Surrogate-model predictions

When tetragonal BaTiO3(100) with a hexagonal Hf(0001) overlayer is calculated with estimated r²SCAN+rVV10 (remark: this method failed a lab check: work of separation), the ideal work of separation is 3.13 J/m2.

We ran estimated r²SCAN+rVV10 on cubic YMg(100) with a hexagonal WC(10-11) overlayer and found that its ideal work of separation is 3.73 J/m2.

When tetragonal GeO2(100) with an orthorhombic Cu3Sn(100) overlayer is calculated with estimated r²SCAN+rVV10 (remark: this method failed a lab check: work of separation), the ideal work of separation is 0.41 J/m2.

We ran estimated r²SCAN+rVV10 on Pm-3m TaIr3(110) on I-42d CuGaSe2(110) (remark: this method failed a lab check: work of separation) and found that its ideal work of separation is 2.74 J/m2.